Cu₂ZnLa₈ (No. 12) by ML-r2SCAN meta-GGA => unscreened plasma energy of free electrons 2.55 eV
Sn₃Pd₁₁Ni₂ (No. 123) by ML-r2SCAN meta-GGA => lead of parallel spins over the best other order -9 meV per magnetic atom
Cu₁₂Ca (No. 139) by ML-r2SCAN meta-GGA => lowest plasma frequency 5.39 eV
Ir₂Ni₉Ta (No. 123) by ML-r2SCAN meta-GGA => mean interband ε2 from 800 to 2500 nm 65.1
Hf₆Si₆P₂C₅N₅ (No. 123) by ML-r2SCAN meta-GGA => longitudinal sound speed 6.75 km/s
Rh₅LaP₃ (No. 63) by ML-r2SCAN meta-GGA => width of hyperbolic range 0.000 eV
CoScTe (F-43m), neutral Te vacancy, Te-rich by ML-r²SCAN+rVV10 => unrelaxed formation energy 5.5 eV
Sc₃Lu₂YO₉ (No. 8) by ML-r²SCAN+rVV10 => Debye temperature of the mean phonon frequency 659 K
Bi₂Y₄N (No. 11) by ML-r²SCAN+rVV10 => cohesive energy with spin-orbit coupling 4.86 eV/atom
Pd₂Ni₂Ti₃Sb₄ (No. 6) by ML-r2SCAN meta-GGA => cohesive energy with spin-orbit coupling 4.25 eV/atom
SmNaO₂ (No. 14) by ML-r²SCAN shifted to the HSE06 gap => birefringence at long wavelengths 0.032
BaRe₂O₈·H₂O (No. 2) by ML-r2SCAN meta-GGA => hole polaron binding 372 meV
C₂₀H₃₆I₂N₄AlO₂ (No. 2) by ML-r²SCAN+rVV10 => formation energy with spin-orbit coupling -0.23 eV/atom
MnFeCoGe3 (C2/m) by ML-r2SCAN meta-GGA => net magnetic moment 0.001 μB per atom
CdMgAgTlSe₄ (No. 112) by ML-r2SCAN meta-GGA => hole mass (along c) 1.04 m_e
PtCoLa₂O₆ (No. 148) by ML-r²SCAN+U shifted to the HSE06 gap => birefringence at long wavelengths 0.052